Surrogate-model predictions

ML-estimated r2SCAN+rVV10 gives I4/mmm Pa(110) on I-4 Zr3Te(100) a work of separation of 3 J/m2.
ML-estimated r2SCAN+rVV10 gives a film of YP(100) [Fm$\bar{3}$m] on LaCuO$_{2}$(01$\bar{1}$2) [R$\bar{3}$m] (remark: this method failed a lab check: work of separation) a work of separation of 1.1 J/m2.
ML-estimated r2SCAN+rVV10 gives I4/mmm Pt2Si(100) on P63mc ZnS(10-10) [4H polytype] (remark: this method failed a lab check: work of separation) a work of separation of 1.2 J/m2.
ML-estimated r2SCAN+rVV10 gives TiAl(101) in contact with C40-type VSi$_{2}$(0001) (remark: this method has passed no lab check, and failed one on pairs that react) a work of separation of 3.7 J/m2.
ML-estimated r2SCAN+rVV10 predicts that a film of Al(111) [Fm$\bar{3}$m] on MoGe$_{2}$(001) [Pnma] has a work of separation of 3.1 J/m2.
ML-estimated r2SCAN+rVV10 gives I4/mcm Cr5B3(101) on F-43m GaAs(100) (remark: this method failed a lab check: work of separation) a work of separation of 3.4 J/m2.
ML-estimated r2SCAN+rVV10 gives Tl(0001) in contact with fluorite-type CeO$_{2}$(110) (remark: this method failed a lab check: a work of adhesion's change between two substrates) a work of separation of 0.9 J/m2.
ML-estimated r2SCAN+rVV10 gives a film of Ir$_{2}$P(111) [Fm$\bar{3}$m] on CdF$_{2}$(111) [Fm$\bar{3}$m] (remark: this method failed a lab check: work of separation) a work of separation of 0.7 J/m2.
ML-estimated r2SCAN+rVV10 predicts that a film of Re(0001) [P6$_{3}$/mmc] on Ti$_{3}$Al(0001) [P6$_{3}$/mmc] has a work of separation of 5.2 J/m2.
ML-estimated r2SCAN+rVV10 gives a film of RbAu(110) [Pm$\bar{3}$m] on WSe$_{2}$(0001) [P6$_{3}$/mmc] a work of separation of 0.4 J/m2.
ML-estimated r2SCAN+rVV10 gives a film of RhSi(111) [P2$_{1}$3] on V$_{3}$Ge(100) [Pm$\bar{3}$n] a work of separation of 4.4 J/m2.
ML-estimated r2SCAN+rVV10 predicts that P42/mnm MgSb2O6(100) on Fm-3m LuN(100) has a work of separation of 1.7 J/m2.
ML-estimated r2SCAN+rVV10 gives a film of Co$_{2}$MnGa(110) [Fm$\bar{3}$m] on B(11$\bar{2}$0) [R$\bar{3}$m] (remark: this method failed a lab check: work of separation) a work of separation of 3.4 J/m2.
ML-estimated r2SCAN+rVV10 gives a film of PbS(100) [Fm$\bar{3}$m] on AlGaAs$_{2}$(100) [P$\bar{4}$m2] [zincblende (110)] a work of separation of 0.5 J/m2.
ML-estimated r2SCAN+rVV10 gives a film of Bi$_{4}$Se$_{3}$(0001) [R$\bar{3}$m] on Bi$_{2}$O$_{2}$Se(103) [I4/mmm] (remark: this method failed a lab check: work of separation) a work of separation of 0.4 J/m2.
ML-estimated r2SCAN+rVV10 predicts that a film of ZrRu(111) [Pm$\bar{3}$m] on Ni$_{3}$N(0001) [P6$_{3}$22] has a work of separation of 4.5 J/m2.
ML-estimated r2SCAN+rVV10 gives a film of Ta$_{5}$Si$_{3}$(110) [I4/mcm] on In(001) [I4/mmm] a work of separation of 2.5 J/m2.
ML-estimated r2SCAN+rVV10 predicts that a film of LaPd$_{3}$(100) [Pm$\bar{3}$m] on Ag(110) [Fm$\bar{3}$m] has a work of separation of 2.8 J/m2.
ML-estimated r2SCAN+rVV10 predicts that a film of VN(100) [Fm$\bar{3}$m] on SrS(100) [Fm$\bar{3}$m] (remark: this method failed a lab check: work of separation) has a work of separation of 0.7 J/m2.
ML-estimated r2SCAN+rVV10 gives a film of ZrSi(001) [Cmcm] on Nb$_{2}$C(100) [Pnma] a work of separation of 4 J/m2.
ML-estimated r2SCAN+rVV10 gives a film of LaAsTe(100) [Pnma] on KCuO$_{2}$(010) [Cmcm] a work of separation of 1.3 J/m2.
ML-estimated r2SCAN+rVV10 predicts that a film of InGaAs$_{2}$(100) [P$\bar{4}$m2] [zincblende (110)] on Ba$_{2}$CaWO$_{6}$(112) [I4/m] has a work of separation of 0.9 J/m2.
ML-estimated r2SCAN+rVV10 gives P63/mmc Cd(10-11) on F-43m NbFeSb(110) (remark: this method failed a lab check: work of separation) a work of separation of 1.9 J/m2.
ML-estimated r2SCAN+rVV10 gives Ccce AuSn4(001) on P63/mmc Sr(0001) a work of separation of 1.7 J/m2.
ML-estimated r2SCAN+rVV10 gives a film of TiAl(110) [P4/mmm] on HfW$_{2}$(100) [Fd$\bar{3}$m] a work of separation of 4.3 J/m2.
ML-estimated r2SCAN+rVV10 predicts that a film of AgIn$_{5}$Se$_{8}$(001) [P$\bar{4}$2m] on Al$_{2}$O$_{3}$(100) [C2/m] has a work of separation of 0.3 J/m2.
ML-estimated r2SCAN+rVV10 predicts that a film of ZrGe$_{2}$(010) [Cmcm] on BaO(100) [Fm$\bar{3}$m] (remark: this method failed a lab check: work of separation) has a work of separation of 1.9 J/m2.
ML-estimated r2SCAN+rVV10 gives a film of Mo$_{2}$GaC(0001) [P6$_{3}$/mmc] on TaSb$_{2}$(001) [C2/m] a work of separation of 4.4 J/m2.
ML-estimated r2SCAN+rVV10 gives a film of Co$_{2}$Si(100) [Pnma] on LaPb$_{3}$(100) [Pm$\bar{3}$m] a work of separation of 2.9 J/m2.
ML-estimated r2SCAN+rVV10 gives R-3m PdCoO2(0001) on Fm-3m Rb2O(100) (remark: this method failed a lab check: work of separation) a work of separation of 1.5 J/m2.
ML-estimated r2SCAN+rVV10 predicts that F-43m AgI(110) on Immm RbO(011) has a work of separation of 0.3 J/m2.
ML-estimated r2SCAN+rVV10 predicts that a film of CaTi$_{2}$O$_{4}$(021) [Cmcm] on Ta$_{2}$C(01$\bar{1}$1) [P$\bar{3}$m1] has a work of separation of 3.4 J/m2.